Surrogate-model predictions

N-terminated tungsten carbide-type TaN (0001) covered by Al<sub>3</sub>Sc (111) by estimated r2SCAN+rVV10 (remark: this method has passed no lab check, and failed one on pairs that react) -> interfacial cleavage energy 4.92 J m⁻²
hexagonal CuS (0001)/tetragonal Bi<sub>2</sub>O<sub>2</sub>Se (101) by estimated r2SCAN+rVV10 (remark: this method failed a lab check: work of separation) -> work of separation (WoS) 0.67 J m⁻²
tetragonal Cu<sub>2</sub>HgGeS<sub>4</sub> (110)/tetragonal AgAlS<sub>2</sub> (110) by estimated r2SCAN+rVV10 -> work of separation (WoS) 0.96 J m⁻²
Pm-3m BaSnO3(110) on P63/mmc CaIn2P2(10-10) by estimated r2SCAN+rVV10 -> work of separation (WoS) 0.78 J m⁻²
Cmcm SrSn(010) on Fm-3m K2PtCl6(110) by estimated r2SCAN+rVV10 (remark: this method failed a lab check: work of separation) -> work of separation (WoS) 1.5 J m⁻²
rhombohedral La<sub>4</sub>Ti<sub>3</sub>O<sub>12</sub> (0001)/hexagonal perovskite Ba<sub>5</sub>Ta<sub>4</sub>O<sub>15</sub> (0001) by estimated r2SCAN+rVV10 -> work of separation (WoS) 1.61 J m⁻²
cubic ScPtSb (110)/cubic ZrOS (110) by estimated r2SCAN+rVV10 -> work of separation (WoS) 1.21 J m⁻²
monoclinic MoO<sub>2</sub> (010)/cubic LiZn (111) by estimated r2SCAN+rVV10 -> work of separation (WoS) 1.39 J m⁻²
tetragonal Fe<sub>2</sub>B (211)/cubic TlBr (110) by estimated r2SCAN+rVV10 (remark: this method failed a lab check: work of separation) -> work of separation (WoS) 0.78 J m⁻²
Fm-3m Ir2P(100) on I4/mmm Sr2ZnN2(001) by estimated r2SCAN+rVV10 (remark: this method failed a lab check: work of separation) -> work of separation (WoS) 2.86 J m⁻²
Pm-3m ScPd3(100) on P63mc MoN(10-10) by estimated r2SCAN+rVV10 -> work of separation (WoS) 3.67 J m⁻²
tetragonal TiAl (001)/monoclinic ZrTe<sub>3</sub> (001) by estimated r2SCAN+rVV10 -> work of separation (WoS) 2.83 J m⁻²